Estimates, from a fitted model

Columns: ML-estimated energy of formation [eV per atom]; ML-estimated thermal conductivity [W/m·K]
ReRb2I6 | -0.83, 0.59
SmSCl | -2.50, 1.36
ZnY3H11SO14 | -1.95, 1.41
Zn2Pd2Eu | -0.65, 37.6
Fe5Pr3 | -0.01, 6.0
Ta0.276Nb0.644As | -0.70, 8.6
Na2WS3 (space group R3c) | -1.06, 2.07
NbO3 | -2.63, 4.03
In3Pt | -0.41, 14.2
H3GaN2 | -0.36, 10.0
SnNa3F5 | -2.73, 1.59
OsGe | -0.11, 6.1
GaHo2S4Br | -1.84, 1.34
Ba3As4 (space group Fdd2) | -1.10, 0.85
YGa2O4I | -2.52, 3.28
CoEuO3 | -2.42, 5.9
Ca3GaN3 (space group P63/m) | -0.94, 4.30
YAs2 | -1.05, 5.3
NH4Ga(ClO4)2 | -0.72, 1.36
BiK2Cl5 | -1.63, 0.55
MgGe6SN6O7 | -1.03, 4.71
Cu8GeO6 | -0.81, 1.97
BiPt2 (space group Pbcn) | -0.16, 10.7
Nd5Mg24 | -0.09, 20.9
LiNF4 (space group P3121) | -1.46, 1.26
NdIn0.03Co0.97O2.985 | -2.58, 4.14
AlNaH2SiO5 (space group Imma) | -2.51, 2.85
GeCa3S5 | -1.75, 1.86
Tl2LiNO3 | -0.78, 0.92
Nb5Yb | -0.01, 17.3
TlCu3Se2 | -0.22, 0.54
CoNi2 | -0.03, 139